Surrogate-model predictions

## 3C-SiC, Sn on the C site paired with a C vacancy [-1]
estimated r2SCAN results
migration barrier: 5.77 eV

## Sc2O3 (Ia-3), Br interstitial [-1], bixbyite
ML-predicted HSE06 results
rate-limiting migration barrier: 1.71 eV

## WSe2, interstitial Ga atoms in charge state -1, bulk 2H
ML-estimated r2SCAN results
migration barrier: 1.32 eV

## Si, Cr on Si moving with a neighbouring V_Si in charge state 0, diamond-cubic
ML-predicted HSE06 results
energy barrier for diffusion (excluding formation): 1.53 eV

## CaF2 (Fm-3m), migration of interstitial As, fluorite-type, charge +1
estimated r2SCAN results
migration energy: 1.16 eV

## ZrO2, Pd in interstitial configuration [+4], tetragonal
estimated r2SCAN results
migration barrier: 2.81 eV

## HfSiO4, S_int carrying total charge 0, zircon-type
ML-predicted HSE06 results
long-range migration barrier: 0.59 eV

## YF3 (Pnma), interstitial Sb atoms in charge state +5, orthorhombic
ML-predicted r2SCAN results
energy barrier for diffusion (excluding formation): 2.48 eV

## Y2O3 (Ia-3), Pd migration by the interstitial mechanism, bixbyite, charge +1
estimated r2SCAN results
migration energy: 0.86 eV

## AlAs, mobile interstitial Au, q = +1, zinc-blende
estimated HSE06 results
energy barrier for diffusion (excluding formation): 0.41 eV

## ZnO (P63mc), Mo interstitial [+3], wurtzite
surrogate r2SCAN results
energy barrier for diffusion (excluding formation): 1.15 eV

## In2O3 (Ia-3), O-site Te with an adjacent O vacancy in charge state +2, bixbyite
ML-estimated r2SCAN results
migration energy: 2.7 eV

## rutile TiO2, interstitial Mn atom carrying total charge +2
surrogate HSE06 results
diffusion barrier: 1.06 eV

## quartz-type GeO2, Sb interstitial in charge state +1
ML-predicted HSE06 results
kinetic barrier to long-range diffusion: 0.88 eV

## Mo, Ba_Mo-V_Mo pair, bcc
ML-estimated r2SCAN results
activation energy for migration: 1.86 eV

## AlN (P63mc), molybdenum hopping via vacancies, wurtzite, on Al's site, paired with a vacancy of Al, charge 0
estimated HSE06 results
hopping barrier for long-range diffusion: 3.15 eV